Estimates for ideal, clean interfaces

When Fm-3m ScB12(110) on P-43m Cu3VS4(110) is calculated with estimated r2SCAN+rVV10 (remark: this method failed a lab check: work of separation), the ideal work of separation is 1.77 J/m^2.
When an orthorhombic BaAg<sub>2</sub>(011)/tetragonal Zr<sub>3</sub>GeO<sub>8</sub>(101) stack is calculated with estimated r2SCAN+rVV10 (remark: this method failed a lab check: work of separation), the ideal work of separation is 1.89 J/m^2.
We ran estimated r2SCAN+rVV10 on a monoclinic Pd<sub>7</sub>Se<sub>2</sub>(001)/monoclinic YTaO<sub>4</sub>(001) stack (remark: this method failed a lab check: work of separation) and found that its ideal work of separation is 0.81 J/m^2.
When an orthorhombic BaPd(010)/hexagonal Mo<sub>2</sub>GaC(10-12) stack is calculated with estimated r2SCAN+rVV10, the ideal work of separation is 1.75 J/m^2.
When a cubic YPt<sub>3</sub>(100)/orthorhombic LaAsTe(001) stack is calculated with estimated r2SCAN+rVV10 (remark: this method failed a lab check: work of separation), the ideal work of separation is 2.48 J/m^2.
When P63mc MoN(11-20) on P6/mmm NbB2(11-20) is calculated with estimated r2SCAN+rVV10, the ideal work of separation is 3.5 J/m^2.
We ran estimated r2SCAN+rVV10 on Pm-3m YB6(110) on P-3m1 ZrS2(0001) (remark: this method failed a lab check: work of separation) and found that its ideal work of separation is 1.11 J/m^2.
We ran estimated r2SCAN+rVV10 on a cubic Cs(110)/hexagonal Hf<sub>2</sub>S(10-12) stack and found that its ideal work of separation is 0.73 J/m^2.
When the interface between CoAl(110) and Si-terminated Ti<sub>3</sub>SiC<sub>2</sub>(0001) is calculated with estimated r2SCAN+rVV10 (remark: this method has passed no lab check, and failed one on pairs that react), the ideal work of separation is 3.77 J/m^2.
When Pm-3n V3Si(111) on P-3m1 Sb2Te(0001) is calculated with estimated r2SCAN+rVV10, the ideal work of separation is 2.71 J/m^2.
When a cubic Pt(100)/orthorhombic IrGe(101) stack is calculated with estimated r2SCAN+rVV10, the ideal work of separation is 3.84 J/m^2.
We ran estimated r2SCAN+rVV10 on C2/c Pd5B2(100) on Fd-3m LuRh2(110) and found that its ideal work of separation is 3.81 J/m^2.
We ran estimated r2SCAN+rVV10 on a monoclinic Gd<sub>3</sub>BiO<sub>3</sub>(20-1)/tetragonal Rb<sub>2</sub>HgO<sub>2</sub>(001) stack and found that its ideal work of separation is 1.01 J/m^2.
When a cubic HoMg(100)/orthorhombic Ti<sub>6</sub>Ge<sub>5</sub>(010) stack is calculated with estimated r2SCAN+rVV10, the ideal work of separation is 2.71 J/m^2.
When a cubic ScSb(100)/cubic PtP<sub>2</sub>(100) stack is calculated with estimated r2SCAN+rVV10 (remark: this method failed a lab check: work of separation), the ideal work of separation is 1.6 J/m^2.
When an orthorhombic MgSiN<sub>2</sub>(010)/tetragonal AgYTe<sub>2</sub>(001) stack is calculated with estimated r2SCAN+rVV10, the ideal work of separation is 0.88 J/m^2.
When a cubic PbS(110)/tetragonal InGaAs<sub>2</sub>(112) [zincblende (110)] stack is calculated with estimated r2SCAN+rVV10, the ideal work of separation is 0.92 J/m^2.
When P6/mmm AlB2(0001) on P4/nmm AcOCl(001) is calculated with estimated r2SCAN+rVV10 (remark: this method failed a lab check: work of separation), the ideal work of separation is 0.35 J/m^2.
When a tetragonal RuO<sub>2</sub>(100)/cubic BaSe(100) stack is calculated with estimated r2SCAN+rVV10 (remark: this method failed a lab check: work of separation), the ideal work of separation is 0.88 J/m^2.
When a cubic HfRu(100)/cubic Ge(100) stack is calculated with estimated r2SCAN+rVV10 (remark: this method failed a lab check: work of separation), the ideal work of separation is 3.58 J/m^2.
We ran estimated r2SCAN+rVV10 on Cmmm Nb5B6(010) on P63/mmc Ta2AlC(0001) and found that its ideal work of separation is 5.15 J/m^2.
We ran estimated r2SCAN+rVV10 on an orthorhombic Ag<sub>2</sub>SeO<sub>4</sub>(011)/cubic RbH(110) stack and found that its ideal work of separation is 1.5 J/m^2.
We ran estimated r2SCAN+rVV10 on Pm-3m YPt3(110) on I4/mmm La2O2Te(101) (remark: this method failed a lab check: work of separation) and found that its ideal work of separation is 1.48 J/m^2.
When a cubic PaAs(100)/TiSi<sub>2</sub>(010) [Cmcm] stack is calculated with estimated r2SCAN+rVV10, the ideal work of separation is 2.23 J/m^2.